MnIn2Pt9 (space group Fmm2)
functional: ML-DFT (r2SCAN)
longitudinal elastic wave velocity (vl): 4.12 km/s

Pt2IrIn (space group I-4m2)
functional: ML-DFT (r2SCAN)
imaginary part of the relative permittivity at 633 nm: 30.0

Zr2Ta2TiCr3 (space group Pmc21)
functional: ML-DFT (r2SCAN)
Im ε_inter at ħω = 1 eV: 44.7

HoPtHf2 (space group P-6)
functional: ML-DFT (r2SCAN)
best-axis ρλ: 15.8 ×10⁻¹⁶ Ω m²